{"formula": "In0.9375Al0.0625As0.125P0.875/Al0.375Ga0.625As0.5Sb0.5 (substrate: AlSb(001))", "xc": "ML-HSE06+SOC", "remark": "this method failed a lab check", "conduction band step from In0.9375Al0.0625As0.125P0.875 to Al0.375Ga0.625As0.5Sb0.5 [eV]": 0.33}
{"formula": "FrLaMnTiO6", "sg": "P2_1, monoclinic", "xc": "ML-r2SCAN meta-GGA", "predicted E_gap [eV]": 1.71}